Q: What does ML-DFT (r2SCAN) give for Ti2Rh3 (#139)?
A: The shear modulus G is 63 GPa.

Task: estimate the ML-r²SCAN+rVV10 result for CuPd (110) in contact with rock salt-type KBr (001) (remark: this method failed a lab check).
Answer: work of interfacial separation per unit area 0.58 J/m^2

Q: What does ML-DFT (r2SCAN) give for a Va_Cu^0 center in Zr2CuGe (#11) (Cu-rich chemical potentials)?
A: The defect formation energy is 1.41 eV.

Q: What does ML-DFT (r2SCAN) give for Hf3Ta4C7 (P4/m)?
A: The formation energy from the elements is -0.86 eV/atom.

Q: What does ML-r²SCAN with HSE06 band edges give for a Cd_i center in CdS (#186) (remark: further charges may be stable)?
A: The (0/+) thermodynamic transition level above the valence band edge is 2.04 eV.

Task: estimate the ML-DFT (r2SCAN) result for RbGa11O17 (#194).
Answer: estimated band gap 3.15 eV

Q: What does ML-r²SCAN with HSE06 band edges give for a B_Si center in NaSi (#15) (remark: further charges may be stable)?
A: The (0/+) thermodynamic transition level above the valence band edge is 0.24 eV.

Q: What does ML-DFT (r2SCAN) give for LiYS2 (#166)?
A: The effective mass (holes) is 0.98 m₀.